Neural-network predictions (not calculations).

ZrBi in contact with O-terminated diamond (110) / ML-r2SCAN meta-GGA / interface energy -3.68 J/m²
amorphous AlZrLaON (14.9 at.% Al, 14.1 at.% Zr, 11.3 at.% La, 44.2 at.% O and 15.5 at.% N) / ML-r²SCAN+rVV10 (remark: a learned potential made the glass) / density 5.05 g/cm³
amorphous tin gallium oxide (Sn0.77Ga0.23O1.885) / ML-r²SCAN+rVV10 (remark: a learned potential made the glass) / density 6.37 g/cm³
Y-doped Ta at 450 K / ML-r2SCAN meta-GGA / free energy of segregation to grain boundaries -0.97 eV